Task: estimate the ML-r2SCAN result for Sr₂ScAl₁₀Ag₅Ge₃ in P4/mmm, tetragonal.
Answer: ε2 at 3 eV excluding the intraband (Drude) term 18

Q: What does ML-r2SCAN give for Rh5HgGa4 in P4/mmm?
A: The ε2 at 3 eV excluding the intraband (Drude) term is 12.

Task: estimate the ML-r2SCAN result for Al₁₅Zn₁₅NiPd in P-6m2, hexagonal.
Answer: ε2 at 3 eV excluding the intraband (Drude) term 14

Q: What does ML-r2SCAN give for Sr₆AlGaPt₂ in Pbcn, orthorhombic?
A: The ε2 at 3 eV excluding the intraband (Drude) term is 5.2.

Task: estimate the ML-r2SCAN result for SrCuP in P-6m2, hexagonal.
Answer: ε2 at 3 eV excluding the intraband (Drude) term 9

Q: What does ML-r2SCAN give for Y₃ScGe₂C in Immm, orthorhombic?
A: The ε2 at 3 eV excluding the intraband (Drude) term is 11.

Q: What does ML-r2SCAN+rVV10 give for CaHfAs₂ in R3m, rhombohedral?
A: The ε2 at 3 eV excluding the intraband (Drude) term is 6.7.

Task: estimate the ML-r2SCAN result for Cu₅AuGa₂ in Pbam, orthorhombic.
Answer: ε2 at 3 eV excluding the intraband (Drude) term 9

Q: What does ML-r2SCAN give for Cr30Ni2Rh3W5 in P-31m?
A: The ε2 at 3 eV excluding the intraband (Drude) term is 27.

Task: estimate the ML-r2SCAN result for Cr₂FeSi in Fm-3m, cubic.
Answer: ε2 at 3 eV excluding the intraband (Drude) term 27

Task: estimate the ML-r2SCAN result for TiInFe in Imma, orthorhombic.
Answer: ε2 at 3 eV excluding the intraband (Drude) term 15

Task: estimate the ML-r2SCAN result for TiLaSb in Fddd, orthorhombic.
Answer: ε2 at 3 eV excluding the intraband (Drude) term 12

Q: What does ML-r2SCAN give for Zr₃TaO₄ in Cmmm, orthorhombic?
A: The ε2 at 3 eV excluding the intraband (Drude) term is 9.

Task: estimate the ML-r2SCAN result for VNi₅Sn in P4/mmm, tetragonal.
Answer: ε2 at 3 eV excluding the intraband (Drude) term 16

Q: What does ML-r2SCAN give for TiCoNiGa in F-43m?
A: The ε2 at 3 eV excluding the intraband (Drude) term is 19.

Q: What does ML-r2SCAN+rVV10 give for ZrSn₂Ir₆O₁₈ in P2₁2₁2, orthorhombic?
A: The ε2 at 3 eV excluding the intraband (Drude) term is 3.0.

Task: estimate the ML-r2SCAN result for Pd₆MoAl in P4/mmm, tetragonal.
Answer: ε2 at 3 eV excluding the intraband (Drude) term 19

Q: What does ML-r2SCAN give for La₆Sc₆SiN₁₀ in P4/mbm, tetragonal?
A: The ε2 at 3 eV excluding the intraband (Drude) term is 5.4.

Q: What does ML-r2SCAN give for GaBiSn in I4/mmm, tetragonal?
A: The ε2 at 3 eV excluding the intraband (Drude) term is 8.

Task: estimate the ML-r2SCAN result for Ir8AuMg2 in C2/m.
Answer: ε2 at 3 eV excluding the intraband (Drude) term 19

Task: estimate the ML-r2SCAN result for La₄Fe₃Pd in P4/mmm, tetragonal.
Answer: ε2 at 3 eV excluding the intraband (Drude) term 12

Q: What does ML-r2SCAN give for Er₄RuAl in C2/c, monoclinic?
A: The ε2 at 3 eV excluding the intraband (Drude) term is 13.

Task: estimate the ML-r2SCAN result for MgCuRhIr in P4mm, tetragonal.
Answer: ε2 at 3 eV excluding the intraband (Drude) term 13

Task: estimate the ML-r2SCAN result for CaIr₂Be₉ in I4₁/amd, tetragonal.
Answer: ε2 at 3 eV excluding the intraband (Drude) term 11